Rough figures, taken from calculations and perturbed at random.

In the case of the Si–vacancy pair moving on the Mo sublattice in Mo, the energy of vacancy formation from approximate r2SCAN meta-GGA is 3.4 eV.
Approximate r²SCAN+rVV10 work of separation W_sep for P63/mmc Re(0001) on Pbca PdS2(001) (remark: this method failed a lab check: work of separation): 3.11 J/m^2.
With approximate HSE06 hybrid DFT, the migration barrier along [0 1 0] for interstitial Br (Br_i) diffusion in β-Ga2O3 (C2/m, q=+1) is 0.26 eV.
For a system consisting of a Cs2O(0001)/YOF(0001) heterostructure, the approximate r²SCAN+rVV10 with HSE06 band edges VBO (film − the substrate) is 4.98 eV.
The migration energy for two-dimensional diffusion in the (0 0 1) plane obtained with approximate HSE06 hybrid DFT for interstitial Ge (Ge_i) diffusion in ordered zinc blende In0.5Ga0.5As (P-4m2, q=+2) is 1.15 eV.
Approximate r2SCAN meta-GGA | interstitial H at the Si0.75Ge0.25/Si(001) interface (1.69 x 10^14 cm^-2) (remark: the alloy is an ordered stand-in) | interface segregation energy E_seg with respect to bulk Si | -0.03 eV
[approximate r2SCAN meta-GGA] The migration barrier along [0 0 1] for interstitial Zn (Zn_i) diffusion in orthorhombic Si2N2O (Cmc2_1, q=0) is 0.1 eV.
For the complex formed by H in an interstitial position and a substitutional N impurity at the O site in hexagonal La2O3 (P-3m1) (remark: the host may rearrange around N_O–H_i(+2)), the metastable trap level Et − Ev (+2/+1) at the approximate r2SCAN meta-GGA level of theory is 0.8 eV.
In the case of the complex formed by Li in an interstitial position and a substitutional C impurity at the O site in low quartz (SiO2) (remark: C_O–Li_i(+1) is lower with its parts further apart), the metastable trap level Et − Ev (+2/+1) from approximate r2SCAN meta-GGA is about -0.07 eV.
Next is the TiS2–monolayer WSe2 interface, where approximate r²SCAN+rVV10 puts the energy per unit area to separate the interface into unrelaxed slabs at about 0.66 J/m^2.
For the Sc–vacancy pair moving on the Mg sublattice in MgO (q=-1), approximate r2SCAN meta-GGA gives the energy at the top of the highest solute-atom jump as 3.4 eV.
For Pm-3m BaZrO3(100) on P63mc CdS(10-10), approximate r²SCAN+rVV10 with HSE06 band edges gives the VBO (film − the substrate) as -0.8 eV.
Density functional theory with approximate HSE06 hybrid DFT puts the ΔEm for 3D migration for Zn migration by the interstitial mechanism in LaAlO3 (R-3c, rhombohedral, charge +2) at 0.80 eV.
In the approximate r²SCAN+rVV10 description of P4/mmm TiAlN2(001) [rock salt (100)] on P63/mmc AuSn(10-10), the work of separation W_sep is 1.96 J/m^2.
